Estimates, from a fitted model

Columns: ML-estimated elastic constant c12 [GPa]; ML-estimated melting point [K]; ML-estimated enthalpy of formation from the elements [eV per atom]; ML-estimated shear modulus [GPa]
Mn0.752Fe0.188O = 120 1775 -1.91 54
Yb2S2Te = 26 1719 -1.93 25.2
aluminum copper fluoride Al3Cu5F19 = 30 1041 -2.73 35.7
Mo-Re compound Mo0.99Re0.01 (space group Im-3m, No. 229) = 160 2878 -0.02 127
RbI0.8Cl0.2 = 4.8 913 -1.81 5.5
Zr(WS4)2 = 24 1145 -0.76 14.8
Cu-Ir compound Cu0.82Ir0.18 = 160 1262 0.03 59
Ag0.96As0.04 (space group Fm-3m) = 80 1109 0.01 28.8
Dy-Nd compound Dy0.9Nd0.1 (space group P63/mmc, No. 194) = 27 1499 -0.06 22.7
I3N (space group P63, No. 173) = 7.0 309 0.34 5.1
Sc3Y2Sb3H2O14 = 74 1537 -2.70 48.7
cesium dysprosium sodium bromide Cs2DyNaBr6 = 10 1054 -2.17 9.0
Rb2SeBr6 = 12 875 -1.03 7.7
Sc0.33Ni0.67 = 110 1597 -0.49 63
W3Sb6.1Te0.9 = 71 1530 -0.02 63
Co-Ni compound Co0.54Ni0.46 = 120 1668 -0.04 84
RbPt2BrO7 = 41 1040 -0.62 23.2
scandium lithium oxide ScLi3O3 = 59 1721 -2.80 71
ZnPdBr4 = 11 577 -0.76 7.1
Mg0.99Mn0.01O2H2 = 43 1013 -1.92 36.9
lanthanum rhodium aluminum germanide La2RhAl4Ge2 = 61 1605 -0.82 43.8
calcium manganese tin fluoride CaMn2SnF10 = 45 1071 -3.11 27.6
Rb3VO4 (space group I-42m) = 21 1235 -2.32 11.8
barium magnesium oxide BaMgO2 = 66 1931 -2.96 45.8
erbium palladium oxide Er2Pd2O7 = 130 1917 -2.17 91
Ba-Mn-Sn compound BaMnSn (space group P4/nmm, No. 129) = 7.2 1330 -0.47 20.0
cesium rhenium fluoride Cs5Re2F13 = 18 890 -2.77 11.3
Fe2CoPt3 = 120 1718 -0.25 84
Y3TcO8 = 100 1984 -3.12 65
iron phosphide Fe0.13P0.87 = 43 1226 -0.29 97
ytterbium arsenide YbAs3 = 30 1252 -0.68 34.7
NiTePt = 100 1301 -0.25 37.6